{"formula": "CdInVCl6", "sg": "C2", "xc": "ML-r2SCAN+U+rVV10", "net magnetic moment [μB per atom]": 0.21}
{"formula": "Sr4Si8N16F", "sg": "P63/mmc", "xc": "ML-r2SCAN meta-GGA", "net magnetic moment [μB per atom]": 0.01}